- PbTh(PO4)2 (P-1, no. 2): ML-HSE06 hybrid DFT predicted E_g 6.13 eV